Estimates, from a fitted model

ML-estimated band gap energy [eV]:
Sr2TeH6 | 2.8
Cu0.63Al1.37Se1.9 (#122) | 2.8
MnCr2NO5 | 1.9
BaTbCuSe2.7S0.3 (#63) | 1.9
Cu2GaCdS4 | 2.0
SnY2Ba6Se11 | 2.0
V6.6Ni2.4O8 | 0.16
Cl4CsGeI | 3.2
ZnSrSiS4 | 4.1
Na3Mn3ReO11 | 1.4
AsO2F | 4.8
Sr2MgGe2S6O | 3.5
Ti2Ba5O9 | 4.2
TlSeI3 | 1.3
Gd4S3O4 | 2.6
Ge0.21Te0.2Pb0.8Se0.79 | 0.36